Surrogate-model predictions for materials that may not exist (not simulated directly):

Task: estimate the ML-DFT-r2SCAN result for Hf2 Mg1 O14 Pr2 Pt3 [R-3, No. 148] (for T = 300 K).
Answer: phonon thermal conductivity for a grain size of 100 nm 3.1 W/mK

Q: What does ML-r²SCAN+U give for SrIn2F6 (strontium indium fluoride) [P21/c, No. 14] (for T = 300 K)?
A: The phonon thermal conductivity for a grain size of 100 nm is 1.1 W/mK.

Task: estimate the ML-DFT-r2SCAN result for Ga8 Mg1 Sb16 Si4 Sn3 [P-3m1, No. 164] (for T = 300 K).
Answer: phonon thermal conductivity for a grain size of 100 nm 3.4 W/mK

Q: What does ML-r²SCAN+rVV10 give for F2 Mo1 O1 S1 [P-6, No. 174] (for T = 300 K)?
A: The phonon thermal conductivity for a grain size of 100 nm is 2.2 W/mK.

Task: estimate the ML-DFT-r2SCAN result for As2 Ba1 Si1 [I-42d, No. 122] (for T = 300 K).
Answer: phonon thermal conductivity for a grain size of 100 nm 1.2 W/mK

Q: What does ML-DFT-r2SCAN give for Ba1 C2 Cd1 S6 [P21/m, No. 11] (for T = 300 K)?
A: The phonon thermal conductivity for a grain size of 100 nm is 0.6 W/mK.

Q: What does ML-r²SCAN+U give for Mn3Al2O8 (manganese aluminum oxide) [C2/m, No. 12] (for T = 300 K)?
A: The phonon thermal conductivity for a grain size of 100 nm is 10 W/mK.

Task: estimate the ML-DFT-r2SCAN result for Be1 K2 O8 Si2 Zr1 [P21, No. 4] (for T = 300 K).
Answer: phonon thermal conductivity for a grain size of 100 nm 1.8 W/mK